Estimates for ideal, clean interfaces

RuB2 (110) [Pmmn]/LaSeF (10-12) [P63/mmc] interface by surrogate r2SCAN+rVV10 (remark: this method failed a lab check: work of separation) -> work of separation W_sep 1.3 J m⁻²
TaTe2 (20-1) [C2/m]/Mo2B (101) [I4/mcm] interface by surrogate r2SCAN+rVV10 -> work of separation W_sep 1.75 J m⁻²
rock salt-structured VC (110) with a K (110) overlayer by surrogate r2SCAN+rVV10 (remark: this method has passed no lab check, and failed one on pairs that react) -> work of separation W_sep 1.33 J m⁻²
PdF4 (010) [Fdd2]/BaSiO3 (001) [P212121] interface by surrogate r2SCAN+rVV10 -> work of separation W_sep 1.04 J m⁻²
Cu6Sn5 (001) [C2/c]/ZrGe (010) [Pnma] interface by surrogate r2SCAN+rVV10 -> work of separation W_sep 2.29 J m⁻²
Ba3Nb2O8 (01-12) [R-3m]/SrAs (10-10) [P-62m] interface by surrogate r2SCAN+rVV10 -> work of separation W_sep 1.12 J m⁻²
P-62m TaN(10-11) on P63/mcm Hf5Si3(10-10) by surrogate r2SCAN+rVV10 -> work of separation W_sep 3.81 J m⁻²
Pm-3m BaNbO3(100) on P63/mmc Ti2GaC(0001) by surrogate r2SCAN+rVV10 -> work of separation W_sep 2.8 J m⁻²
LaRh (010) [Cmcm]/KNiF3 (100) [Pm-3m] interface by surrogate r2SCAN+rVV10 (remark: this method failed a lab check: work of separation) -> work of separation W_sep 1.69 J m⁻²
PtGe (001) [Pnma]/ZrIr3 (100) [Pm-3m] interface by surrogate r2SCAN+rVV10 -> work of separation W_sep 3.92 J m⁻²
fluorite-structured ThO2 (111) with a Cd (0001) overlayer by surrogate r2SCAN+rVV10 (remark: this method failed a lab check: a work of adhesion's change between two substrates) -> work of separation W_sep 0.48 J m⁻²
ScB12 (100) [Fm-3m]/ScNi2 (100) [Fd-3m] interface by surrogate r2SCAN+rVV10 -> work of separation W_sep 4.23 J m⁻²
P-6m2 InSe(0001) on R3m ZrCl2(0001) by surrogate r2SCAN+rVV10 -> work of separation W_sep 0.23 J m⁻²
ZrMo2 (110) [Fd-3m]/Sr2GeSe4 (100) [Ama2] interface by surrogate r2SCAN+rVV10 (remark: this method failed a lab check: work of separation) -> work of separation W_sep 2.3 J m⁻²
Mo-terminated A15-structured Mo3Si (001) with a Mo (110) overlayer by surrogate r2SCAN+rVV10 (remark: this method has passed no lab check, and failed one on pairs that react) -> work of separation W_sep 4.53 J m⁻²
Hf (0001) [P63/mmc]/BiOF (001) [P4/nmm] interface by surrogate r2SCAN+rVV10 (remark: this method failed a lab check: work of separation) -> work of separation W_sep 2.46 J m⁻²
BaPd (010) [Cmcm]/ZrN (100) [Fm-3m] interface by surrogate r2SCAN+rVV10 -> work of separation W_sep 0.84 J m⁻²
PdCu3 (111) [Pm-3m]/Ba5Nb4O15 (0001) [P-3m1] interface by surrogate r2SCAN+rVV10 (remark: this method failed a lab check: work of separation) -> work of separation W_sep 0.7 J m⁻²
RbAu (110) [Pm-3m]/K2MgH4 (001) [I4/mmm] interface by surrogate r2SCAN+rVV10 -> work of separation W_sep 0.33 J m⁻²
Pm-3m HoHg(110) on Cmcm ScSi(010) by surrogate r2SCAN+rVV10 -> work of separation W_sep 1.94 J m⁻²
B-terminated aluminium diboride-structured ScB2 (11−21) with a Ta (110) overlayer by surrogate r2SCAN+rVV10 (remark: this method has passed no lab check, and failed one on pairs that react) -> work of separation W_sep 5.24 J m⁻²
Bi2MgO6 (110) [P42/mnm]/SrCN2 (01-12) [R-3m] interface by surrogate r2SCAN+rVV10 -> work of separation W_sep 1.32 J m⁻²
Ru (10-10) [P63/mmc]/Ta4AlC3 (0001) [P63/mmc] interface by surrogate r2SCAN+rVV10 -> work of separation W_sep 6.08 J m⁻²
SrCl2 (111) [Fm-3m]/Ag2BaSnSe4 (010) [I222] interface by surrogate r2SCAN+rVV10 -> work of separation W_sep 0.22 J m⁻²